Estimated by a model fitted to DFT

When the hexagonal WC (101̄0)/cubic CoSi (110) interface is calculated with ML-estimated r2SCAN+rVV10, the interfacial work of separation is 3.4 J m-2. We ran ML-estimated r2SCAN+rVV10 on the tetragonal BaNb₇O₉ (001)/ZrSi2-type HfGe₂ (010) interface and found that its interfacial work of separation is 1.6 J m-2. When the L21 Co₂MnSn (111)/cubic BaF₂ (111) interface is calculated with ML-estimated r2SCAN+rVV10 (remark: this method failed a lab check: work of separation), the interfacial work of separation is 1.2 J m-2. When the cubic BP (100)/orthorhombic PbCl₂ (100) interface is calculated with ML-estimated r2SCAN+rVV10, the interfacial work of separation is 1 J m-2. We ran ML-estimated r2SCAN+rVV10 on the CsCl-type LiTl (100)/rhombohedral AlF₃ (101̄4) interface (remark: this method failed a lab check: work of separation) and found that its interfacial work of separation is 0.9 J m-2. When the cubic LaPt₂ (111)/tetragonal CoPt (101) interface is calculated with ML-estimated r2SCAN+rVV10, the interfacial work of separation is 3.4 J m-2. We ran ML-estimated r2SCAN+rVV10 on the CsCl-type NdCd (110)/cubic LiI (110) interface (remark: this method failed a lab check: work of separation) and found that its interfacial work of separation is 0.5 J m-2. We ran ML-estimated r2SCAN+rVV10 on the hexagonal TaB₂ (101̄1)/hexagonal ScB₂ (101̄1) interface and found that its interfacial work of separation is 5.6 J m-2. When the tetragonal MoO₂ (100)/orthorhombic Fe₃Al₂Si₄ (010) interface is calculated with ML-estimated r2SCAN+rVV10, the interfacial work of separation is 2.1 J m-2. When Pm-3m NbO(100) on P-3m1 CaMg2As2(10-11) is calculated with ML-estimated r2SCAN+rVV10 (remark: this method failed a lab check: work of separation), the interfacial work of separation is 1.3 J m-2. When the monoclinic Ta₂Se₃ (101̄)/tetragonal TlAlF₄ (001) interface is calculated with ML-estimated r2SCAN+rVV10 (remark: this method failed a lab check: work of separation), the interfacial work of separation is 0.2 J m-2. We ran ML-estimated r2SCAN+rVV10 on Fd-3m LaRu2(111) on Fd-3m LaPt2(111) and found that its interfacial work of separation is 3.4 J m-2. When the hexagonal Hf₂S (0001)/trigonal Ag₂BaS₂ (0001) interface is calculated with ML-estimated r2SCAN+rVV10 (remark: this method failed a lab check: work of separation), the interfacial work of separation is 2.2 J m-2. When the RuAl (110)/tugarinovite-type WO₂ (100) interface is calculated with ML-estimated r2SCAN+rVV10 (remark: this method has passed no lab check, and failed one on pairs that react), the interfacial work of separation is 2.3 J m-2. We ran ML-estimated r2SCAN+rVV10 on the tetragonal FeNi (101)/cubic AlP (110) interface (remark: this method failed a lab check: work of separation) and found that its interfacial work of separation is 2.1 J m-2. When the cubic PdCu₃ (111)/cubic InSb (110) interface is calculated with ML-estimated r2SCAN+rVV10 (remark: this method failed a lab check: work of separation), the interfacial work of separation is 1.6 J m-2. We ran ML-estimated r2SCAN+rVV10 on the tetragonal WSi₂ (001)/tetragonal LaOCl (001) interface (remark: this method failed a lab check: work of separation) and found that its interfacial work of separation is 0.3 J m-2. When the Ba (110)/scheelite-type SrMoO₄ (112) interface is calculated with ML-estimated r2SCAN+rVV10 (remark: this method failed a lab check: a work of adhesion's change between two substrates), the interfacial work of separation is 1 J m-2. When the half-Heusler VFeSb (110)/tetragonal Sr₃Ti₂O₇ (001) interface is calculated with ML-estimated r2SCAN+rVV10, the interfacial work of separation is 1.5 J m-2. When the trigonal BaSb₂O₆ (112̄0)/hexagonal MoTe₂ (0001) interface is calculated with ML-estimated r2SCAN+rVV10, the interfacial work of separation is 0.3 J m-2. We ran ML-estimated r2SCAN+rVV10 on the cubic CaF₂ (110)/rhombohedral NdAlO₃ (101̄1) interface and found that its interfacial work of separation is 1.1 J m-2. When the orthorhombic HfSi (001)/tetragonal NbP (101) interface is calculated with ML-estimated r2SCAN+rVV10, the interfacial work of separation is 2.7 J m-2. When the rhombohedral B₆P (0001)/monoclinic V₂O₅ (001) interface is calculated with ML-estimated r2SCAN+rVV10, the interfacial work of separation is 1.8 J m-2. When the tetragonal TiAl (101)/trigonal HfSe₂ (0001) interface is calculated with ML-estimated r2SCAN+rVV10 (remark: this method failed a lab check: work of separation), the interfacial work of separation is 0.9 J m-2.